About these data: all values are estimated by a machine-learned model of the named method and are neither calculated nor measured. Some random noise has been added.

This section concerns a single Se atom replacing Si located at the SiGe(110)/ZrGe2 (C49) boundary (remark: an idealized interface), whose bulk-to-interface segregation energy in estimated r2SCAN is -2.0 eV.
Based on estimated HSE06, the neutral complex binding energy for a pair of adjacent defects in hafnon, HfSiO4 comprising the Ta-on-Si substitution and C at a site normally held by Si is estimated at 0.9 eV.
Here the work of separation for Mo(110) in contact with Ta3N5(110) (pseudobrookite structure) across an interface containing 1.8 atoms of F per square nanometre (remark: this method failed its lab check) is given by estimated r2SCAN+rVV10 as 2.39 J/m².
Estimated HSE06 | the nearest-neighbour configuration of Se at a site normally held by O and Ru at an interstitial site in zircon, ZrSiO4 (remark: all defects neutral) | pairwise binding energy | about 0.1 eV
Applied to a vacant site bordered by one N and two Sn in substitutional positions in Ge, estimated HSE06 gives the total binding energy (energy released on assembling the neutral cluster from isolated neutral defects) as about 2.8 eV.
The estimated r2SCAN interface segregation energy for Na at an interstitial site in the interfacial region of Ni3Ge/Si(001) (remark: an idealized interface) is -2.34 eV.
The short answer is that the estimated HSE06 neutral-pair binding energy (positive when the pair is more stable than its separate neutral parts) for Pt at an interstitial site adjacent to substitutional Zr on the In site in InGaAs2 (P-4m2) is 1.07 eV.
If estimated r2SCAN is used for an extra Al atom between lattice sites at the boundary between Si(001) and a film of TaRh3 (relaxed from COD 1537859) (remark: an idealized interface), the resulting bulk-to-interface segregation energy is -2.26 eV.
Checked the estimated HSE06 pair dissociation energy (energy needed to split the neutral pair into isolated neutral defects) for one Cr atom in place of a host Ga atom paired with Co substituting for Ga at nearest-neighbour distance in InGaAs2 (P-4m2) and got about 0.47 eV.
For the relaxed separation work of Zr(0001) deposited over 1.13 ML of S on Sc2O3(110) (bixbyite structure) (remark: this method failed a lab check: a work of adhesion's change between two substrates), estimated r2SCAN+rVV10 yields 1.0 J/m².
According to estimated r2SCAN, the interfacial work of separation for the Au(111)-on-TaSi2(11-21) (C40 structure) interface carrying an amount of Cr equivalent to 0.62 ML (remark: not checked against measurements) equals 2.93 J/m².
In estimated HSE06, the pair stabilization energy (energy saved by combining two neutral defects into a neutral complex) associated with Si (Fd-3m) with the O_Si substitutional defect sitting right next to substitutional Re on the Si site is 1.81 eV.
If estimated HSE06 is used for bulk 2H-WS2 with a single F atom replacing S sitting right next to one Ru atom in an interstitial position, the resulting binding energy (neutral pair relative to its separate neutral parts, positive if bound) is about 0.26 eV.
At the estimated r2SCAN level, the impurity-modified work of separation for Al3Sc(111) bonded to FeB-type HfSi(210) with 4.7 Cl atoms per square nanometre in between (remark: not checked against measurements) is 0.6 J/m².
The predicted segregation energy per dopant atom for an interface between TaAl3 and Ge(110) containing the Zn_Ge substitutional defect (remark: an idealized interface), using estimated r2SCAN, is -1.1 eV.
Estimated HSE06 puts the neutral-state binding energy for Se occupying one Ge site paired with the La_Ge substitutional defect at nearest-neighbour distance in Ge (Fd-3m) at 2.3 eV.
Note on Nb(110) on TiAl-ended Ti3AlN(111) (antiperovskite structure) with S at a dose of 2.3e14 cm^-2 between them (remark: this method has passed no lab check, and failed one on pairs that react): impurity-modified work of separation with estimated r2SCAN+rVV10 is 3.6 J/m².
